Neural-network predictions (not first-principles results):

When In0.5625Al0.4375As0.875Sb0.125/AlAs0.25Sb0.75 on InAs(110) is calculated with ML-HSE06 + SOC (remark: this method failed a lab check), the hole barrier from the first layer into the second is -0.1 eV.
When gadolinium replacing barium (GdBa) in Ba2GaSiN in P21/m (at the chemical potential limit most favorable to the defect) is calculated with ML-r2SCAN+rVV10 with HSE06 band edges (remark: further charges may be stable), the formation energy with Fermi level in mid gap is 0.4 eV.
We ran ML-r2SCAN on crystalline V3Ag on amorphous ZrO2 (remark: a learned potential made the glass) and found that its unrelaxed work of separation is 3.3 J/m².
We ran ML-r2SCAN+rVV10 on a P-3m1 MgBr2(0001)/Cm AlGa3N4(010) [wurtzite (11-20)] stack (remark: this method failed a lab check) and found that its work of separation is 0.3 J/m².
When Cs2B3PH2S9 in P-1 is calculated with ML-r2SCAN, the hole mass is 5 m_e.
We ran ML-r2SCAN on intermetallic HfZnMg in P63/mmc and found that its plasma frequency is 4.2 eV.
When Zr4InTeN2 in P-6m2 is calculated with ML-r2SCAN, the plasma frequency is 3.5 eV.
We ran ML-r2SCAN+rVV10 with HSE06 band edges on the single-layer MoS2/IrTe2 interface (remark: this method failed a lab check) and found that its electron barrier is 0.8 eV.
We ran ML-r2SCAN on Sb3AsTe6 in Cm and found that its estimated band gap is 0.4 eV.
When amorphous 58.7Nb2O5–30.2SiO2–11.1TeO2 (mol%) is calculated with ML-r2SCAN with HSE06's shift (remark: a learned potential made the glass; this method failed a lab check), the estimated Tauc gap is 4.2 eV.
We ran ML-r2SCAN+rVV10 on the (10-11) surface plane of BaAgAs (barium silver arsenide) in P63/mmc (from the bulk band edges) and found that its ionization potential is 2.3 eV.
We ran ML-r2SCAN+rVV10 on In2GeSe2 in Ima2 and found that its hole mass is 0.4 m_e.